Within ML-DD-RSH-CAM, interstitial H in ZnRh2O4 (space group Fd-3m) (remark: further charges may be stable) is found to have a (0/−) charge transition level above the VBM of 3.15 eV.

Within ML-r2SCAN with HSE06 band edges, a film of W$_{2}$B on SiGe(100) (remark: this method failed a lab check) is found to have an E$_{c}$ − E$_{F}$ at the interface of 0.65 eV.

Within an ML model of a learned potential, amorphous Si70Y20Al10 oxide is found to have a volumetric mass density of 2.82 g/cm3.

Ta(110) deposited on CoO-ended PtCoO$_{2}$(01$\bar{1}$1) (delafossite type) was studied in ML-r2SCAN+rVV10 (remark: this method failed a lab check), where its interfacial cleavage energy equals 4.49 J/m2.

Zn$_{4}$As$_{2}$IBr (space group P$\bar{1}$) was studied in ML-r2SCAN and r2SCAN+rVV10, where its static k value equals 13.1.

Sc$_{2}$WSn$_{5}$B$_{2}$ (1 0 0) (space group P4/mbm) was studied in ML-DFT-r2SCAN, where its specific surface energy equals 0.75 J/m2.

FeIrTe5 (space group Cmcm) was studied in ML-r2SCAN+rVV10, where its estimated energy band gap equals 0.00 eV.

Within ML-DFT-r2SCAN, a film of OsB$_{2}$ on Si(111), with interfacial B is found to have an interfacial energy γ of 1.23 J/m2.

Within ML-DFT-HSE06, Mg$_{2}$Sn$_{2}$AsP$_{3}$ (0 0 1) (space group C2) (from the bulk band edges) is found to have an ionization potential (IP) of 5.00 eV.

Ti$_{3}$IrCu$_{2}$ (space group Cmmm) was studied in ML-DFT-r2SCAN, where its shear modulus equals 53 GPa.

Ti$_{0.41}$Zr$_{0.34}$La$_{0.25}$O$_{1.875}$ glass was studied in ML-r2SCAN+rVV10 (remark: a learned potential made the glass), where its volumetric mass density equals 5.16 g/cm3.

MgMn$_{2}$SnO$_{6}$ (space group R3) was studied in ML-HSE06, on the structure from r2SCAN, where its ε$_{∞}$ equals 5.95.

Within ML-r2SCAN with HSE06's shift, Al$_{0.49}$B$_{0.4}$Si$_{0.11}$O$_{1.555}$ glass (remark: a learned potential made the glass; this method failed a lab check) is found to have an estimated Tauc gap of 6.67 eV.

Within ML-DFT-r2SCAN, AlBN$_{2}$ (space group R$\bar{3}$m) is found to have a formation energy per atom of -1.11 eV/atom.

KNa3Al4Si4O16 (space group P63) (at 300 K) was studied in ML-DFT-r2SCAN, where its isotopically pure lattice thermal conductivity equals 1.80 W/(m K).

Within ML-DFT-r2SCAN, Cr$_{3}$Rh$_{2}$Ir$_{3}$ (space group Immm) is found to have a plasma frequency ω$_{p}$ of 4.46 eV.

A nitrogen atom occupying an oxygen lattice site in strontium yttrium tantalate (Sr$_{2}$YTaO$_{6}$) (space group P2$_{1}$/c) (in the growth that favours it most) was studied in ML-r2SCAN with HSE06 band edges (remark: further charges may be stable), where its formation energy for E$_{F}$ in the middle of the band gap equals 1.52 eV.

Within an ML model of a dielectric-dependent hybrid with spin–orbit coupling, an AgNbO$_{3}$/LiNbO$_{3}$ heterostructure, pseudomorphic on KTa$_{0.5}$Nb$_{0.5}$O$_{3}$(001) (remark: this method failed a lab check) is found to have a valence band offset of AgNbO$_{3}$ with respect to LiNbO$_{3}$ of 0.61 eV.

monolayer PdSe2 on RuO2(110) was studied in ML-r2SCAN+rVV10, where its unrelaxed interfacial cleavage energy equals 0.63 J/m2.

Ni migration by the interstitial mechanism in Ni7CuAs2 (space group I4/mmm) (path: the easiest) was studied in ML-r2SCAN on a learned potential's paths, where its barrier height for migration equals 0.54 eV.

Within ML-r2SCAN+rVV10 with HSE06 band edges, a LiCl(100) [Fm$\bar{3}$m]/MgF$_{2}$(101) [P4$_{2}$/mnm] stack is found to have a valence band offset of LiCl with respect to MgF$_{2}$ of 2.61 eV.

La3Zr2Sc3O13 (space group Pnma) was studied in ML-DFT-r2SCAN (remark: without LO-TO splitting), where its highest phonon wavenumber at q = 0 (without LO–TO splitting) equals 733 1/cm.

Within ML-r2SCAN+rVV10, Mo(110) on Mo2N(001) (anti-anatase structure) (remark: this method failed a lab check) is found to have an interfacial cleavage energy of 4.41 J/m2.

an InGaAs (In content 87.5%)/In$_{0.4375}$Al$_{0.0625}$Ga$_{0.5}$P heterostructure, pseudomorphic on AlP(110) was studied in ML-HSE06 with spin–orbit coupling (remark: this method failed a lab check), where its valence band offset of In$_{0.875}$Ga$_{0.125}$As with respect to In$_{0.4375}$Al$_{0.0625}$Ga$_{0.5}$P equals 0.90 eV.